Estimates from a network trained on simulations (not simulated directly).

When rhombohedral LaCu3Re4 in R-3m, rhombohedral is calculated with ML-r2SCAN, the interband ε2 (0.75 eV) is 58.
We ran ML-r2SCAN+U+rVV10 on monoclinic TlCdMnCl5 in C2/c, monoclinic and found that its largest spin moment within a sphere is 4.4 μB.
When orthorhombic YHf2Cu4Ge4 in Immm, orthorhombic is calculated with ML-r2SCAN, the states at Fermi level is 0.32 per eV per atom.
We ran ML-r2SCAN+U on monoclinic InVSbO6 in C2/c, monoclinic (T/K = 300) and found that its tunnelling percent of conductivity is 5.